Estimated by a model fitted to DFT

crystal	space group	system	functional	result
wurtzite GaN	-	(Y_Ga + Sn_Ga) complex	estimated HSE06	binding energy Eb ((Sn_Ga-Y_Ga)⁺¹ formed from Sn_Ga⁺¹ + Y_Ga⁰, isolated defects minus complex) -0.03 eV
zinc-blende GaAs	-	(N_As + Li_Ga) complex	ML-HSE06	binding energy Eb ((Li_Ga-N_As)⁻¹ formed from Li_Ga⁻¹ + N_As⁰, isolated defects minus complex) 0.69 eV
cubic In2O3	-	(Zn_In + Be_In) complex	ML-predicted HSE06	binding energy Eb ((Be_In-Zn_In)⁻² formed from Be_In⁻¹ + Zn_In⁻¹, isolated defects minus complex) -0.28 eV
MgO	Fm-3m	Ge on Mg's site next to Re on Mg's site	estimated HSE06	binding energy Eb ((Ge_Mg-Re_Mg)⁺⁴ formed from Ge_Mg⁺² + Re_Mg⁺², isolated defects minus complex) -1.46 eV
zinc-blende InP	F-43m	interstitial C next to interstitial Cl	ML-HSE06	binding energy Eb ((C_i-Cl_i)⁰ formed from C_i⁰ + Cl_i⁰, isolated defects minus complex) 1.25 eV
antiferrodistortive SrTiO3	-	(Sc_Ti + C_O) complex	ML-HSE06	binding energy Eb ((C_O-Sc_Ti)⁺⁵ formed from C_O⁺⁶ + Sc_Ti⁻¹, isolated defects minus complex) 0.43 eV
zinc-blende ZnTe	-	(V_Te + Sr_Zn) complex	ML-estimated HSE06	binding energy Eb ((Sr_Zn-V_Te)⁺² formed from Sr_Zn⁰ + V_Te⁺², isolated defects minus complex) 0.63 eV
hexagonal La2O3	P-3m1	Si on La's site next to interstitial C	ML-estimated HSE06	binding energy Eb ((Si_La-C_i)⁺⁵ formed from Si_La⁺¹ + C_i⁺⁴, isolated defects minus complex) 1.04 eV
monoclinic Ga2O3	-	(Y_Ga + S_O) complex	ML-predicted HSE06	binding energy Eb ((S_O-Y_Ga)⁺⁴ formed from S_O⁺⁴ + Y_Ga⁰, isolated defects minus complex) 0.05 eV
4H-SiC	-	(F_i + Mo_Si) complex	surrogate HSE06	binding energy Eb (neutral pair from neutral constituents, isolated defects minus complex) 2.65 eV
diamond cubic Si	-	(Cr_i + Pt_Si) complex	estimated HSE06	binding energy Eb (neutral pair from neutral constituents, isolated defects minus complex) 1.62 eV
monoclinic ZrO2	P21/c	Ba on Zr's site next to Sn on Zr's site	ML-estimated HSE06	binding energy Eb ((Ba_Zr-Sn_Zr)⁻² formed from Ba_Zr⁻² + Sn_Zr⁰, isolated defects minus complex) 0.38 eV
h-BN	-	(Sn_B + As_B) complex	surrogate HSE06	binding energy Eb ((As_B-Sn_B)⁺² formed from As_B⁺¹ + Sn_B⁺¹, isolated defects minus complex) -0.74 eV
zinc-blende Si0.5Ge0.5	-	(Mn_i + Sn_Ge) complex, modeled as an ordered alloy	ML-HSE06	binding energy Eb (neutral pair from neutral constituents, isolated defects minus complex) 0.1 eV
diamond-cubic Ge	No. 227	(Zn_Ge + P_Ge) complex	surrogate HSE06	binding energy Eb (Fermi level at the conduction band minimum, isolated defects minus complex) 0.9 eV
β-Si3N4	No. 176	(Na_i + Ga_Si) complex	ML-HSE06	binding energy Eb ((Ga_Si-Na_i)⁰ formed from Ga_Si⁻¹ + Na_i⁺¹, isolated defects minus complex) 0.78 eV
2H-MoS2	P63/mmc	W on Mo's site next to W on Mo's site	estimated HSE06	binding energy Eb (Fermi level at the valence band maximum, isolated defects minus complex) -0.17 eV
InGaZnO4	P2/m	Ba on Zn's site next to interstitial Li, an ordered alloy	ML-HSE06	binding energy Eb ((Ba_Zn-Li_i)⁺¹ formed from Ba_Zn⁰ + Li_i⁺¹, isolated defects minus complex) 0.19 eV
HfO2	Pca21	Al on Hf's site next to interstitial N	ML-estimated HSE06	binding energy Eb ((Al_Hf-N_i)⁰ formed from Al_Hf⁻¹ + N_i⁺¹, isolated defects minus complex) 1.06 eV
alpha-quartz SiO2	P3221	Ga on Si's site next to Sr on Si's site	ML-predicted HSE06	binding energy Eb ((Ga_Si-Sr_Si)⁻² formed from Ga_Si⁻¹ + Sr_Si⁻¹, isolated defects minus complex) -0.19 eV
rutile SnO2	No. 136	(N_i + Sb_Sn) complex	estimated HSE06	binding energy Eb ((Sb_Sn-N_i)⁺⁴ formed from Sb_Sn⁺¹ + N_i⁺³, isolated defects minus complex) -0.87 eV
HfZrO4	Pc	Na on Zr's site next to Re on Zr's site, an ordered alloy	ML-estimated HSE06	binding energy Eb ((Na_Zr-Re_Zr)⁻⁴ formed from Na_Zr⁻³ + Re_Zr⁻¹, isolated defects minus complex) -0.28 eV
2H-WS2	No. 194	complex formed by the vanadium interstitial and O substituting for S	ML-predicted HSE06	binding energy Eb (Fermi level at the valence band maximum, isolated defects minus complex) 0.13 eV
cubic diamond (C)	-	(Be_C + Ba_C) complex	ML-predicted HSE06	binding energy Eb ((Ba_C-Be_C)⁻² formed from Ba_C⁰ + Be_C⁻², isolated defects minus complex) 4.34 eV
sapphire (Al2O3)	-	(Li_Al + C_Al) complex	ML-predicted HSE06	binding energy Eb ((C_Al-Li_Al)⁻¹ formed from C_Al⁺¹ + Li_Al⁻², isolated defects minus complex) 1.63 eV
wurtzite ZnO	-	(Ti_Zn + Na_Zn) complex	estimated HSE06	binding energy Eb ((Na_Zn-Ti_Zn)⁺¹ formed from Na_Zn⁻¹ + Ti_Zn⁺², isolated defects minus complex) 1.13 eV
rhombohedral LaAlO3	-	(Ti_Al + Hf_Al) complex	ML-HSE06	binding energy Eb ((Hf_Al-Ti_Al)⁰ formed from Hf_Al⁺¹ + Ti_Al⁰ + e⁻, isolated defects minus complex) 0.14 eV
alpha-quartz GeO2	No. 152	(Ti_Ge + Al_Ge) complex	ML-HSE06	binding energy Eb ((Al_Ge-Ti_Ge)⁻¹ formed from Al_Ge⁻¹ + Ti_Ge⁰, isolated defects minus complex) -0.03 eV
2H-WSe2	-	(Ni_i + Cu_i) complex	surrogate HSE06	binding energy Eb (neutral pair from neutral constituents, isolated defects minus complex) 0.16 eV
C-type Y2O3	-	(Fe_i + Ba_Y) complex	ML-predicted HSE06	binding energy Eb (neutral pair from neutral constituents, isolated defects minus complex) 3.49 eV
zinc-blende GaP	F-43m	C on Ga's site next to Ta on Ga's site	estimated HSE06	binding energy Eb ((C_Ga-Ta_Ga)⁰ formed from C_Ga⁰ + Ta_Ga⁰, isolated defects minus complex) 0.69 eV
zircon (ZrSiO4)	-	(La_Si + Ga_O) complex	ML-predicted HSE06	binding energy Eb (Fermi level in the middle of the gap, isolated defects minus complex) 1.92 eV